Estimated by a model fitted to DFT

Formula; Theory; Remark; Interface separation energy [J/m²]
P4/mbm Hf3Si2(111) on P-3m1 SrMg2As2(0001); surrogate r2SCAN+rVV10; this method failed a lab check: work of separation; 1.5
P4/mmm PdHg(101) on P-62m SrAs(10-10); surrogate r2SCAN+rVV10; this method failed a lab check: work of separation; 1.44
Im-3m Nb(110) on Cmcm FeAl6(001); surrogate r2SCAN+rVV10; -; 3.82
P4/mmm MnAl(001) on Pnma CaSnO3(001); surrogate r2SCAN+rVV10; this method failed a lab check: work of separation; 2.5
R-3m LaSb5O12(10-14) on Pa-3 MgTe2(110); surrogate r2SCAN+rVV10; -; 1.36
Pnma Ca3SiO(110) on P-3m1 Nd2O2Se(0001); surrogate r2SCAN+rVV10; -; 0.91
R-3m RbLuO2(10-14) on R-3m TlErS2(0001); surrogate r2SCAN+rVV10; -; 0.41
Fd-3m Lu2Sn2O7(110) on Pca21 HfO2(110); surrogate r2SCAN+rVV10; -; 2.18